* Al₂O₃ [R3̄c, no. 167], Dy substitutional on Al (DyAl): ML-DFT-r2SCAN (remark: further charges may be stable; 4f levels left out) ε(1+/0) − Ev 0.94 eV
* Mg2GeO4 [Fd-3m], N on O's site: ML-DFT-HSE06 (remark: further charges may be stable) ε(1+/0) − Ev 1.62 eV
* MgY2Si3O10 [P-1], interstitial O: ML-r2SCAN with HSE06 band edges (remark: further charges may be stable) ε(1+/0) − Ev 1.20 eV
* CsOH [Pnma, no. 62], C substitutional on O (CO): ML-r2SCAN with HSE06 band edges (remark: further charges may be stable) ε(1+/0) − Ev 3.68 eV
* WO(P₂O₇) [C2/m, no. 12], N substitutional on O (NO): ML-DFT-HSE06 (remark: further charges may be stable) ε(1+/0) − Ev 0.59 eV
* Si [Fd3̄m, no. 227], interstitial Cu (Cuᵢ): ML-DFT-r2SCAN (remark: further charges may be stable) ε(1+/0) − Ev 1.01 eV
* Sr2ZnN2 [I4/mmm], Sr on Zn's site: ML-r2SCAN with HSE06 band edges (remark: further charges may be stable) ε(1+/0) − Ev 0.42 eV
* RbSrF3 [P63/mmc], interstitial F: ML-DFT-HSE06 (remark: further charges may be stable) ε(1+/0) − Ev 0.50 eV
* ZnIn₂O₄ [Fd3̄m, no. 227], Al substitutional on Zn (AlZn): ML-r2SCAN with HSE06 band edges (remark: further charges may be stable) ε(1+/0) − Ev 2.91 eV
* TmAgSe₂ [P2₁2₁2₁, no. 19], Zr substitutional on Tm (ZrTm): ML-r2SCAN with HSE06 band edges (remark: further charges may be stable; 4f levels left out) ε(1+/0) − Ev 1.32 eV
* Mg₂SnGeSb₄ [I4̄, no. 82], Sn monovacancy (VSn): ML-r2SCAN with HSE06 band edges (remark: further charges may be stable) ε(1+/0) − Ev 0.16 eV
* BeS [P6₃mc, no. 186], S monovacancy (VS): ML-r2SCAN with HSE06 band edges (remark: further charges may be stable) ε(1+/0) − Ev 2.36 eV